Estimates for ideal, clean interfaces

## cubic Au(100)/tetragonal MoB(001)
ML-r2SCAN+rVV10 results
work of separation: 2.8 J/m²

## cubic Pd(100)/cubic Pd3Sn(111)
ML-r2SCAN+rVV10 results
work of separation: 3.2 J/m²

## Cmcm ScSi(001) on Pm-3m HoTl(110)
ML-r2SCAN+rVV10 results
work of separation: 2 J/m²

## C2/c Li3TaO4(001) on I-4 Cu2ZnGeTe4(100)
ML-r2SCAN+rVV10 results
work of separation: 0.3 J/m²

## cubic Co2MnSi(110)/hexagonal Zr(10-11)
ML-r2SCAN+rVV10 results
work of separation: 4.1 J/m²

## cubic TmIn3(100)/tetragonal MoB(001)
ML-r2SCAN+rVV10 results
work of separation: 2.9 J/m²

## NiAl(110) in contact with WSi2(101)
ML-r2SCAN+rVV10 results
remark: this method has passed no lab check, and failed one on pairs that react
work of separation: 3.5 J/m²

## Fm-3m Al(111) on I-42d CuGaSe2(103)
ML-r2SCAN+rVV10 results
remark: this method failed a lab check: work of separation
work of separation: 1.1 J/m²

## Pm-3m BaMoO3(100) on I41/amd LuPO4(110)
ML-r2SCAN+rVV10 results
remark: this method failed a lab check: work of separation
work of separation: 0.9 J/m²

## tetragonal BaNb4O6(001)/tetragonal Ba4Sb2O(001)
ML-r2SCAN+rVV10 results
remark: this method failed a lab check: work of separation
work of separation: 0.9 J/m²

## Fd-3m LaRu2(110) on Pm-3m MgPd(110)
ML-r2SCAN+rVV10 results
work of separation: 2.6 J/m²

## orthorhombic ScSi(010)/hexagonal Tc(10-10)
ML-r2SCAN+rVV10 results
work of separation: 3.4 J/m²